Estimates for ideal, clean interfaces

1. cubic HoRh(100)/cubic K2SnCl6(110) interface: surrogate r²SCAN+rVV10 (remark: this method failed a lab check: work of separation) work of separation W_sep 1.97 J/m2
2. hexagonal WN(10-10)/cubic Pb(100) interface: surrogate r²SCAN+rVV10 work of separation W_sep 0.68 J/m2